# Estimates from a network trained on simulations for known or invented materials

Calculations on Sr2LaCr3O8 [No. 123] with ML-r2SCAN+U yield a C66 of 115.2 GPa.
With ML-r2SCAN+rVV10, we obtain for Ca2Ti2Ge2C [No. 139] a R(633 nm) of 44.8 %.
Calculations on CsBiHgSe3 [No. 63] with ML-r2SCAN+rVV10 yield a vibrational free energy at 200 K of -30.0 meV atom⁻¹.
Calculations on TaO(PO4) (tantalum oxide phosphate) [No. 85] (at 300 K) with ML-r2SCAN yield a lattice thermal conductivity at a crystallite size of 100 nm of 7.3 W/(m K).
With ML-r2SCAN + SOC, we obtain for PbGa2Se2S2 [Cccm] a conduction-band spin splitting of 0.0 meV.
With ML-r2SCAN, we obtain for Hg2Cd3F8 [No. 3] a vibrational free energy at 298 K of -22 meV atom⁻¹.
With ML-r2SCAN, we obtain for TbNi2Ge2 [No. 139] a specific heat capacity at constant volume cV (T = 298 K) of 0.276 J/g·K.
With ML-r2SCAN+rVV10 shifted to the HSE06 gap, we obtain for C7H6BrCl [Pna21] an α_direct at λ = 589 nm of 0.0 per μm.
Calculations on Sr2AgIn4Ga3 [No. 115] with ML-r2SCAN yield a total density of states (TDOS) at EF of 0.286 per eV per atom.
Calculations on Y3Ge6N11 [No. 100] with ML-r2SCAN yield a max. longitudinal piezo coefficient d of 10.3 pC/N.
With ML-r2SCAN, we obtain for Si2Al4Ga3Sn [No. 115] a maximum plasma energy ħω_p of 7.73 eV.
Calculations on P2CdSiS4 [No. 31] with ML-r2SCAN yield a strongest IR peak position of 519 cm-1.
With ML-r2SCAN, we obtain for Na2Al2Cr5GeB8 [No. 191] a vibrational free energy at 298 K of 53 meV atom⁻¹.
Calculations on Cs2PtH6 [No. 225] with ML-r2SCAN shifted to the HSE06 gap yield a photon energy at which the direct absorption coefficient reaches 10 μm⁻¹ of 5.36 eV.
Calculations on Sr4Ir2Ag [No. 122] with ML-r2SCAN yield an estimated energy gap including spin-orbit interaction of 0.00 eV.
With ML-r2SCAN, we obtain for Np5Si3 [No. 140] a Debye velocity of 2.17 km/s.
Calculations on RbYSiO4 [P21/m] with ML-r2SCAN shifted to the HSE06 gap yield a refractive index in the long-wavelength limit of 1.68.
With ML-r2SCAN, we obtain for RbRu(SO4)2 (10-1) [No. 12] a directionally averaged tensile surface stress of 0.50 N/m.
With ML-r2SCAN, we obtain for V2GaSn2 [No. 64] a Debye temperature from the mean lattice vibrational frequency of 317 K.
Calculations on AgFe2GeTe4 [No. 121] with ML-r2SCAN+rVV10 yield a maximum plasma energy ħω_p of 0.70 eV.
Calculations on GaCrF6 [No. 148] with ML-r2SCAN+U yield a vibrational free energy at 1000 K of -228 meV atom⁻¹.
With ML-r2SCAN, we obtain for ScCr2 [Fd-3m] an ε2 at 1 eV excluding the intraband (Drude) term of 33.3.
Calculations on Ba4BiTe2 [I41/amd] with ML-r2SCAN+rVV10 yield an ε2 at 1.5 eV excluding the intraband (Drude) term of 1.73.
Calculations on Li2SrRuSi [No. 63] with ML-r2SCAN yield a product of resistivity and mean free path of 21.7 ×10⁻¹⁶ Ω m².